Approximate values from a learned model for materials that may not exist

1. Ir6Sc17AsO36 (P1, #1), T/K = 300: ML-r2SCAN phonon thermal conductivity of the isotopically pure crystal 6.7 W m-1 K-1
2. Nb3In/aluminum phosphide (001) Schottky contact: ML-r2SCAN with HSE06 band edges (remark: this method failed a lab check) n-SBH 0.55 eV